Surrogate-model predictions

ML-HSE06 gives a complex of one Cl atom in place of a host Si atom and interstitial C at nearest-neighbour separation in 4H-SiC (remark: shallow levels aren't counted) a ε(+2/+1) − E_V of 0.17 eV.

ML-estimated HSE06 gives the N interstitial adjacent to a single In atom replacing Hf in m-HfO2 a neutral binding energy of 2.53 eV.

estimated HSE06 gives substitutional F on the O sublattice next to Fe on the Zr site in monoclinic ZrO2 [P21/c] a pair binding energy (F_O(+1) + Fe_Zr(-1) → F_O–Fe_Zr(0)) of 0.39 eV.

surrogate r2SCAN gives the -2 state of Se interstitial in Al2O3 [R-3c] (corundum) an activation energy for migration of 2.29 eV.

ML-HSE06 predicts that a Cr_i interstitial beside Si at an O site in beta-Ga2O3 has a neutral binding energy of 2.19 eV.

ML-estimated HSE06 predicts that a nearest-neighbor pair of a nickel interstitial and a platinum atom occupying a silicon site in silicon (remark: shallow levels aren't counted) has a distance of the +1/0 level below the conduction band of 0.89 eV.